# A fitted model's guesses (not simulated directly)

When LiNH2SO3 (space group #29) is calculated with ML-r2SCAN, the hole eff. mass is 14.4 m₀. When ThCuCH (space group #47) is calculated with ML-r2SCAN, the bulk modulus B_0 is 142 GPa.